Surrogate-model predictions

ML-estimated HSE06 gives a Sc_Si substitution beside an Al_C substitution in 4H-SiC (space group P63mc) (remark: shallow levels aren't counted) a transition level above valence band (-1/-2) of 2.52 eV.